# A fitted model's guesses for possibly hypothetical materials

| crystal | space group | case | method | remark | ΔHf (EF = E_VBM + Eg/2) [eV] |
|---|---|---|---|---|---|
| Sn(CO3)2 | Pa-3 | O vacancy, in the growth that favours it most | ML-r2SCAN with HSE06 band edges | further charges may be stable | 2.0 |
| WS2 | R3m | S vacancy, in the growth that favours it most | ML-r2SCAN+rVV10 with HSE06 band edges | further charges may be stable | 1.9 |